Rough figures, taken from calculations and perturbed at random.

The approximate hybrid DFT (HSE06) functional places the E_bind (neutral pair from neutral constituents, isolated defects minus complex) for the complex formed by an interstitial hydrogen atom and lanthanum substituting for zirconium (H_i–La_Zr) in m-zirconium(IV) oxide at 4.44 eV.
Within the approximate hybrid DFT (HSE06) approximation, the E(impurity in Ge) − E(impurity in Si) for Na as an interstitial at the interface of Ge on Si(001) (1.69×10¹⁴ per cm²) takes the value -0.28 eV.
The approximate hybrid DFT (HSE06) E_bind (neutral pair from neutral constituents, isolated defects minus complex) for the complex formed by zinc substituting for aluminum and gallium substituting for aluminum (Zn_Al–Ga_Al) in AlN (aluminium nitride) is 0.22 eV.
At the approximate r²SCAN+rVV10 level, the unrelaxed work of adhesion for WSSe monolayer (Se side down) supported on HfTe2 is 0.20 J/m².
The entry for hafnium interstitial migration in 4H-carborundum (net charge 0) (remark: The lowest form's or the saddle's largest moves, in the smaller cell and then in HSE06, add up to over 0.8 Å, so HSE06's value is less sure) records the approximate DFT (r2SCAN) E_mig within the (0 0 1) plane as about 1.9 eV.
With exchange and correlation described by approximate r²SCAN (Ansatz, on a learned potential's structure, coarse mesh, relaxed ang: 6.5), the ΔE_seg per defect for the Ir Σ13(134) GB with interstitial C (site 3), substitutional F (expanded site) and substitutional N (compressed site) is about -0.62 eV.
We report the approximate r²SCAN (VASP, relaxed) electron Schottky barrier shift ΔφBn for substitutional In on Si site 2 (5 Ti and 2 Si neighbors) in layer 1 of the a-Ti0.50Si0.50/Si interface (sample 9) as about 0.20 eV.
Here the E_f^vac for V_Cu-mediated Ru_Cu diffusion in Cu (copper) is given by approximate DFT (r2SCAN) as 1.24 eV.
For a system consisting of the complex formed by an oxygen interstitial and fluorine substituting for oxygen (O_i–F_O) in HfO2 (hafnium(IV) oxide) (No. 29) (remark: F_O–O_i(-1) has rearranged away from the named sites), the approximate hybrid DFT (HSE06) metastable (2-/-) thermodynamic transition level below the conduction band edge is about 0.33 eV.
If approximate hybrid DFT (HSE06) is used for Ga on Ge's site next to a vacancy of O in rutile GeO2 (P42/mnm), the resulting metastable (0/+) thermodynamic transition level above the valence band edge is about 3.5 eV.
